In place of calculations or measurements, all entries below give a machine-learned model's estimate of what the named method would yield. Some random noise has been added.

With surrogate HSE06, the complex binding energy (neutral pair from neutral constituents, isolated defects minus complex) for W_Si–B_i in elemental silicon (Si) is 4.3 eV.
Question: For a F–Bi defect pair (F_{i}–Bi_{Ge}) in zinc-blende Si0.5Ge0.5 (F-43m, long-range-ordered alloy), what is the pairing energy for neutral pair from neutral constituents (positive if bound) in surrogate HSE06? Answer: about 1.5 eV.
When vanadium on Al's site next to interstitial Ti in zinc-blende AlAs (F-43m) is treated with surrogate HSE06, the complex binding energy (neutral pair from neutral constituents, isolated defects minus complex) is 1.8 eV.
Checked the surrogate r2SCAN relaxed film-substrate work of separation for Au(111) on B-terminated NbB2(0001) with sulfur at an areal density of 6.0 nm^-2 between them (remark: not checked against measurements) and got 0.2 J/m².
Surrogate r2SCAN predicts the segregation energy (energy change on moving the dopant from inside the semiconductor to its most stable interface site) for substitutional boron on the Si site at the boundary between Si(110) and a film of NbGe2 (CrSi2 type) (remark: an idealized interface) to be about -1.2 eV.
This section concerns the interface between Ca(111) and B-terminated W2B(001) containing an amount of sulfur equivalent to 0.89 ML (remark: this method has passed no lab check, and failed one on pairs that react), whose relaxed separation energy per unit area in surrogate r2SCAN+rVV10 is 2.4 J/m².
Based on surrogate r2SCAN, the interfacial dopant segregation energy for an interstitial chlorine atom in the interfacial region of ScSi/SiGe(100) (remark: an idealized interface) is estimated at -3.1 eV.
The predicted binding energy E_b (neutral pair from neutral constituents, energy cost of separating the pair) for a F_Si-Mnᵢ pair in zincblende Si₀.₅Ge₀.₅ (an ordered alloy), using surrogate HSE06, is 2.4 eV.
For beryllium occupying one Si site at the boundary between SiGe(100) and a film of Tm (remark: an idealized interface), the surrogate r2SCAN segregation energy per atom (most stable interface position minus a position inside the semiconductor) is about -1.3 eV.
Entry for a nearest-neighbor Al_{Si}–Na_{Si} pair in zinc-blende GeSi (an ordered alloy): surrogate HSE06 binding energy (positive if they attract) (between neutral defects) = 0.4 eV.
The short answer is that the surrogate HSE06 binding energy for an extra zirconium atom on the monolayer next to a single sodium adatom in monolayer WSe2 (remark: all defects neutral) is 2.1 eV.
With surrogate HSE06, the stepwise interstitial binding energy for an extra nickel atom between lattice sites trapped by the dopant-decorated vacancy Ge3V in diamond cubic Si (remark: all defects neutral) is about 3.4 eV.
